Surrogate-model predictions

Compound & Space group & Case & Functional & Remark & Result \\
\hline
3C-SiC & - & B on the Si site next to Mn on the C site & surrogate HSE06 & shallow levels aren't counted & E_C − ε(+1/0) 1.1 eV \\
zinc-blende ZnSe & - & Mg_Zn-F_i complex & ML-predicted HSE06 & shallow levels aren't counted & transition level below conduction band (0/-1) 2.16 eV \\
cubic BN & - & nearest-neighbor pair of interstitial H and Sn at a B site & ML-predicted HSE06 & shallow levels aren't counted & +2/0 level below the conduction band minimum 3.04 eV \\
rutile SnO2 & - & substitutional Ta on the Sn site immediately neighbouring an extra O atom between lattice sites & ML-estimated HSE06 & shallow levels aren't counted & energy of the +2/+1 transition below the conduction band bottom 2.54 eV \\
InGaZnO4 & P2/m & nearest-neighbour pair of the Si-on-Zn substitution and P occupying one In site, an ordered alloy & ML-predicted HSE06 & shallow levels aren't counted & transition level below conduction band (+4/+2) 0.68 eV \\
alpha-GaN & - & nearest-neighbor pair of C substituting for Ga and Ba in place of one Ga atom & surrogate HSE06 & shallow levels aren't counted & transition level below conduction band (+1/0) 2.21 eV \\
bixbyite Sc2O3 & - & Re atom occupying a Sc site paired with W substituting for Sc & estimated HSE06 & shallow levels aren't counted & E_C − ε(+2/+1) 1.93 eV \\
argutite (GeO2) & - & Li at a Ge site beside Ba substituting for Ge & ML-predicted HSE06 & shallow levels aren't counted & depth of the +1/0 level below the CBM 3.1 eV \\
rock-salt MgO & - & La at a site normally held by Mg with an interstitial H atom as its nearest neighbour & ML-HSE06 & shallow levels aren't counted & transition level below conduction band (+2/0) 2.34 eV \\
silicon & - & O-on-Si substitution immediately neighbouring an interstitial Ni atom & ML-estimated HSE06 & shallow levels aren't counted & +2/+1 thermodynamic level below the CBM 1.06 eV \\
bixbyite In2O3 & - & sulfur on the oxygen site next to titanium at an indium site & estimated HSE06 & shallow levels aren't counted & depth of the +3/+1 level below the CBM 1.25 eV \\
zinc-blende SiGe & F-43m & gallium replacing a silicon atom paired with a sulfur atom occupying a germanium site, an ordered alloy & ML-estimated HSE06 & shallow levels aren't counted & depth of the 0/-1 level below the CBM 0.05 eV \\
anatase TiO2 & - & complex of substitutional F on the O sublattice and interstitial Cu & ML-predicted HSE06 & shallow levels aren't counted & charge transition level (+3/+2) below the conduction band minimum 1.75 eV \\
monoclinic HfO2 & - & single Co interstitial adjacent to the S-on-O substitution & estimated HSE06 & shallow levels aren't counted & energy of the -1/-2 transition below the conduction band bottom 0.05 eV \\
HfZrO4 & Pc & 1NN complex of Mg on the Hf sublattice with a single Mg atom replacing Zr, an ordered alloy & ML-predicted HSE06 & shallow levels aren't counted & transition level below conduction band (+1/0) 4.94 eV \\
α-BeO & - & nearest-neighbour configuration of a single Se atom replacing O and one Mo atom in place of a host Be atom & ML-estimated HSE06 & shallow levels aren't counted & transition level below conduction band (0/-1) 1.84 eV \\
zinc-blende GaP & - & nearest-neighbor pair of an extra, interstitial Fe atom and Zn substituting for Ga & estimated HSE06 & shallow levels aren't counted & transition level below conduction band (+1/0) 2.23 eV \\
beta-Si3N4 & - & Sn-on-Si substitution as a nearest neighbour of Zn substituting for Si & ML-HSE06 & shallow levels aren't counted & -1/-2 level below the conduction band minimum 4.18 eV \\
α-quartz SiO2 & P3221 & nearest-neighbour pair of an interstitial C atom and O occupying one Si site & ML-HSE06 & shallow levels aren't counted & energy of the 0/-1 transition below the conduction band bottom 2.89 eV \\
zinc-blende GaAs & F-43m & S at an As site beside a Na_Ga substitution & estimated HSE06 & shallow levels aren't counted & 0/-1 transition level relative to the CBM (downward) 1.28 eV \\
corundum (Al2O3) & - & N on O's site next to interstitial Fe & estimated HSE06 & shallow levels aren't counted & E_C − ε(+1/0) 3.83 eV \\
wurtzite AlN & - & Cd on the Al site paired with Sr substituting for Al & ML-HSE06 & shallow levels aren't counted & CBM-referenced depth of ε(+2/+1) 5.57 eV \\
monoclinic ZrO2 & - & substitutional Sn on the Zr site and the Al_Zr substitutional defect on neighbouring sites & surrogate HSE06 & shallow levels aren't counted & ε(-1/-3) measured down from the conduction band edge 1 eV \\
β-Ga2O3 & C2/m & Hf_Ga substitutional defect and substitutional Fe on the Ga site side by side & surrogate HSE06 & shallow levels aren't counted & +1/0 transition level relative to the CBM (downward) 0.94 eV \\